These calculated values have been blurred a little, so none is exact

## 2H-MoS2 in P63/mmc, vacancy of S next to interstitial H
approximate HSE06 results
charge transition level (+1/0) below the conduction band minimum: 1.35 eV

## polar orthorhombic HfO2, Sr on Hf's site next to Ta on Hf's site
approximate HSE06 results
energy of the -1/-2 transition above the valence band top: 5.17 eV

## HfZrO4 in Pc, complex of lanthanum substituting for hafnium and substitutional lanthanum on the hafnium sublattice, an ordered alloy
approximate HSE06 results
remark: the host may rearrange around La_Hf–La_Hf(0); La_Hf–La_Hf can rearrange into a lower defect
complex binding energy, La_Hf(0) + La_Hf(0) → La_Hf–La_Hf(0): 0.18 eV

## wurtzite AlN, complex of Mg on the Al site and a vacancy on the N site
approximate HSE06 results
transition level for +1/0 relative to the VBM: 1.15 eV

## bulk hexagonal BN, Si at a site normally held by B next to the V_B defect
approximate HSE06 results
remark: Si_B–v_B(-3) may not be converged; v_B can rearrange into a lower defect
binding energy (positive if they attract) (Si_B(-1) + v_B(-2) → Si_B–v_B(-3)): 1.29 eV

## β-Ga2O3, carbon atom occupying an oxygen site paired with a Ca_Ga substitution
approximate HSE06 results
remark: the host may rearrange around C_O–Ca_Ga(+3); C_O–Ca_Ga(+3) may not be converged; C_O(+5) may not be converged
binding energy (positive if they attract) (Fermi level at the host's own trapped hole's level): 0.51 eV

## CaF2 in Fm-3m, migration of interstitial As, fluorite-type, charge +3
approximate r2SCAN results
remark: 3 of the search's elastic bands or relaxations gave no result, which could hide a lower path; r2SCAN's barrier changed by -0.37 eV from the smaller supercell to the larger, so it may not be converged in the cell's size; The lowest form's or the saddle's largest moves, in the smaller cell and then in HSE06, add up to over 0.8 Å, so HSE06's value is less sure
migration barrier (in all three dimensions): 2.74 eV

## diamond (C), tin replacing a carbon atom beside a boron atom occupying a carbon site
approximate HSE06 results
(+1/0) level measured from the valence band maximum: 1.11 eV

## θ-Al2O3, In_i, q = +3
approximate HSE06 results
remark: The r2SCAN search in the smaller supercell gave a path whose top lies 0.5 eV above this path's highest saddle in that same cell; In r2SCAN a form with the displaced host atom further from the guest, or the host further rearranged, lies up to 0.5 eV below the lowest compact form; The r2SCAN search in 100 sites also met a path whose top is at only about 0.8 eV
rate-limiting migration barrier (along [0 1 0]): 0.85 eV

## Y2O3, mobile interstitial Mo [+2], bixbyite, unpaired electrons: 2
approximate r2SCAN results
remark: If the spin changes on the way, to 4 unpaired electrons, the barrier in r2SCAN could be as low as 2.21 eV; If the spin changes on the way, to 4 unpaired electrons, the barrier in HSE06 could be as low as 2.28 eV
energy barrier for diffusion (excluding formation) (in all three dimensions): 2.44 eV

## SiGe, ordered as zinc blende (the real alloy is random), vacancy on the Ge sublattice with the Si monovacancy as its nearest neighbour
approximate HSE06 results
remark: v_Ge–v_Si can rearrange into a lower defect; v_Ge(-1) can rearrange into a lower defect
binding energy (attraction positive) for v_Ge(-1) + v_Si(-1) → v_Ge–v_Si(-2): 1.72 eV

## monoclinic ZrO2, Sc on the Zr sublattice paired with one Sc atom in place of a host Zr atom at nearest-neighbour distance
approximate HSE06 results
binding energy (positive if they attract) (Sc_Zr(-1) + Sc_Zr(-1) → Sc_Zr–Sc_Zr(-2)): 0.15 eV

## wurtzite GaN, Fe_Ga substitution next to a Be interstitial
approximate HSE06 results
binding energy (attraction positive) for Fe_Ga(-1) + Be_i(+2) → Fe_Ga–Be_i(+1): 1.78 eV

## rhombohedral perovskite LaAlO3, complex of the Al vacancy and a H atom at an interstitial site
approximate HSE06 results
remark: at or just beyond a band edge in HSE06
ε(-2/-4) − E_V: 5.49 eV

## 4H-SiC, nearest-neighbor pair of a Sc_Si substitution and substitutional oxygen on the carbon sublattice
approximate HSE06 results
distance of the +1/0 level below the conduction band: 0.88 eV

## zinc-blende GaAs, interstitial F atoms carrying total charge -1
approximate r2SCAN results
long-range migration barrier (in all three dimensions): 1.4 eV

## α-quartz SiO2, Ga-on-Si substitution and the N_O substitutional defect side by side
approximate HSE06 results
+1/0 transition level relative to the CBM (downward): 5.7 eV

## TiO2, Cl interstitial carrying total charge -1, anatase
approximate r2SCAN results
migration enthalpy (within the (0 0 1) plane): 0.47 eV

## silicon, N substituting for Si next to a C_i interstitial
approximate HSE06 results
charge-conserving binding energy for N_Si(0) + C_i(0) → N_Si–C_i(0): 3.66 eV

## zinc-blende ZnSe, Mo on interstitial sites with charge +3, unpaired electrons: 3
approximate r2SCAN results
migration barrier (in all three dimensions): 0.83 eV

## hexagonal La2O3, Si occupying one La site directly beside Hf on the La sublattice
approximate HSE06 results
binding energy of the complex formed via Hf_La(+1) + Si_La(+1) → Hf_La–Si_La(+2): 0.62 eV

## beta-Si3N4, Mg on Si's site next to interstitial H
approximate HSE06 results
energy released by the reaction Mg_Si(-1) + H_i(+1) → Mg_Si–H_i(0): 1.12 eV

## zinc-blende BAs, first-neighbour pair formed by a vacant As site and Si occupying one As site
approximate HSE06 results
remark: Si_As–v_As(-1) can rearrange into a lower defect; v_As(0) can rearrange into a lower defect
stabilization energy of the pair in Si_As(-1) + v_As(0) → Si_As–v_As(-1): -0.05 eV